Machine-learning estimates, not calculations

monoclinic ZrO2, complex of substitutional F on the O sublattice and Mo replacing a Zr atom
functional: ML-HSE06
reaction energy gain for F_O(0) + Mo_Zr(-1) + e⁻ → F_O–Mo_Zr(-2): 0.32 eV

C [Fd-3m], Cl interstitial beside P in place of one C atom
functional: surrogate HSE06
energy gain upon P_C(+1) + Cl_i(+1) → P_C–Cl_i(+2): -1.18 eV

beta-Ga2O3 [C2/m], nearest-neighbour pair of one Cl atom in place of a host O atom and the Fe interstitial
functional: ML-predicted HSE06
binding energy (positive if they attract) (between neutral defects): 0.02 eV

α-quartz SiO2, N substituting for O and a single Cu interstitial side by side
functional: ML-predicted HSE06
binding energy in the neutral charge state: 4.74 eV

diamond cubic Si [Fd-3m], interstitial Co next to interstitial Na
functional: ML-estimated HSE06
remark: shallow levels aren't counted
transition level above valence band (+1/0): 1.02 eV

HfO2, interstitial Co atom with charge +3, monoclinic
functional: ML-r2SCAN
migration barrier: 3.64 eV

ZnS [F-43m], migration of interstitial hafnium, zinc-blende, charge +4
functional: estimated r2SCAN
migration barrier: 1.72 eV

tetragonal SrTiO3 [I4/mcm], Al occupying one Sr site adjacent to B at a site normally held by Sr
functional: surrogate HSE06
remark: shallow levels aren't counted
+3/+2 level relative to the VBM: 0.34 eV

alpha-quartz GeO2 [P3121], complex of P in place of one Ge atom and a Cl atom at an interstitial site
functional: ML-HSE06
remark: shallow levels aren't counted
thermodynamic charge transition level (+1/0) from the valence band: 2.86 eV

HfZrO4 [Pc], Ca at a site normally held by Hf next to the Be-on-Hf substitution, an ordered alloy
functional: ML-HSE06
stabilization energy of the pair in Be_Hf(0) + Ca_Hf(-2) → Be_Hf–Ca_Hf(-2): 1.28 eV

h-BN, Ag on B's site next to C on B's site
functional: ML-estimated HSE06
binding energy evaluated at the valence band's top: 0.32 eV

cubic GaAs, complex of a molybdenum atom occupying a gallium site and a Si_As substitution
functional: surrogate HSE06
remark: shallow levels aren't counted
thermodynamic charge transition level (+1/0) from the valence band: 0.55 eV